# Values estimated by a neural network for possibly hypothetical materials (not simulated directly)

NpNb$_{3}$B$_{4}$O$_{16}$ (011) (C222, no. 21) / ML-r²SCAN / surface formation energy 0.71 J/m^2
LiCu$_{2}$Sn$_{8}$H$_{18}$C$_{16}$O$_{18}$ (P$\bar{1}$, no. 2) / ML-HSE06 / estimated band-gap energy 2.74 eV
ML phosphorene supported on Ir(110) / ML-r2SCAN+rVV10 with HSE06 band edges (remark: this method failed a lab check) / Φ$_{Bn}$ 0.52 eV
amorphous Si74Al26 oxynitride with 16% N / ML-r2SCAN+rVV10 (remark: a learned potential made the glass) / material density 2.54 g/cm3
TiIr–InP(100) interface / ML-r²SCAN / interfacial energy 0.42 J/m^2
Zn$_{2}$SnO$_{4}$ (Imma, no. 74) / ML-r²SCAN (remark: without LO-TO splitting) / highest optical phonon frequency at Γ 654 cm-1
Sc$_{2}$Co$_{6}$B (111) (Fm$\bar{3}$m, no. 225) / ML-r²SCAN / surface formation energy 2.18 J/m^2
Cd$_{4}$TeSe$_{2}$S (I$\bar{4}$2m, no. 121), F$_\text{Te}$ center / ML-DD-RSH-CAM (remark: further charges may be stable) / (+1/0) CTL above the VBM 1.98 eV